# Output of a DFT surrogate for possibly hypothetical materials (not calculations)

| formula | functional | remark | work of separation [J/m²] |
|---|---|---|---|
| film of BaAu2P4(001) on Cu2CdSiTe4(001) | ML-r2SCAN+rVV10 | this method failed a lab check | 0.7 |
| film of Sr3Ti2O7(001) on Au(100) | ML-r2SCAN+rVV10 | this method failed a lab check | 0.9 |
| film of NdScO3(100) on cubic LaAlO3(110) | ML-r2SCAN+rVV10 | this method failed a lab check | 3.3 |
| film of NiSi2(110) on SrZnO2(001) | ML-r2SCAN+rVV10 | this method failed a lab check | 1.6 |
| film of Ti5Si3(10-10) on Ru(10-11), fit 3 | ML-r2SCAN+rVV10 | this method failed a lab check | 5.8 |
| film of SnF4(001) on monoclinic ZrO2(11-1) | ML-r2SCAN+rVV10 | this method failed a lab check | 0.7 |
| film of LaSn3(100) on GeS2(001) | ML-r2SCAN+rVV10 | this method failed a lab check | 0.8 |
| film of Ac(100) on Ni3Se2(10-11) | ML-r2SCAN+rVV10 | this method failed a lab check | 2.5 |
| film of AlInAs2(112) [zincblende (110)] on MgGeN2(010) | ML-r2SCAN+rVV10 | this method failed a lab check | 1.3 |
| film of CaGa2As2(20-25) on Sr2PdO3(001) | ML-r2SCAN+rVV10 | this method failed a lab check | 0.8 |
| film of Na3As(0001) on Mg3NF3(100), fit 2 | ML-r2SCAN+rVV10 | this method failed a lab check | 0.6 |
| film of SrH2(011) on ZnGa2O4(110) | ML-r2SCAN+rVV10 | this method failed a lab check | 1.8 |
| film of PtSn(10-11) on cubic GaN(110) | ML-r2SCAN+rVV10 | this method failed a lab check | 1.9 |
| film of GaS(0001) on AlGaAs2(100) [zincblende (110)] | ML-r2SCAN+rVV10 | this method failed a lab check | 0.2 |
| film of FeAs2(101) on AlTaO4(001) | ML-r2SCAN+rVV10 | this method failed a lab check | 0.9 |
| film of RuAl(110) on HfSi2(010) | ML-r2SCAN+rVV10 | this method failed a lab check | 4.6 |
| film of KMgF3(100) on BaGeF6(01-12) | ML-r2SCAN+rVV10 | this method failed a lab check | 0.6 |
| film of CoF2(100) on BaMoO3(100) | ML-r2SCAN+rVV10 | this method failed a lab check | 1.6 |
| film of MoO3(100) on Si(100) | ML-r2SCAN+rVV10 | this method failed a lab check | 1.9 |
| Pnma PtSi(101) on P-3m1 SnS2(0001) | ML-r2SCAN+rVV10 | this method failed a lab check | 0.8 |
| film of CaTe(100) on MgF2(100) | ML-r2SCAN+rVV10 | this method failed a lab check | 0.5 |
| film of CuAlS2(110) on CaGeN2(100) | ML-r2SCAN+rVV10 | this method failed a lab check | 1.6 |
| film of orthorhombic SrZrO3(010) on Al4CO4(110) | ML-r2SCAN+rVV10 | this method failed a lab check | 1.7 |
| film of Ba2ZnN2(001) on BeTe(110) | ML-r2SCAN+rVV10 | this method failed a lab check | 0.4 |